Sr3SbN (P63/mmc) by ML-r2SCAN => electron effective mass 0.3 m_e
NaCaMgSi$_2$O$_6$F (No. 19) by ML-r2SCAN => electron effective mass 0.5 m_e